# Output of a DFT surrogate for possibly hypothetical materials

With ML-r²SCAN and r²SCAN+rVV10, we obtain for LiNpO2(AsO4)·4H2O (P4/n) an ε_s of 6.1.
With ML-B3LYP, we obtain for Al5O6(YO3) (Cmc21) an ε_s of 9.
With ML-DFT (r2SCAN), we obtain for Th2Ni2InBi (P1) an ε_s of 31.
Calculations on the rubidium indium telluride RbInTe2 (I4/mcm, tetragonal) with ML-hybrid DFT (HSE06) yield an ε_s of 10.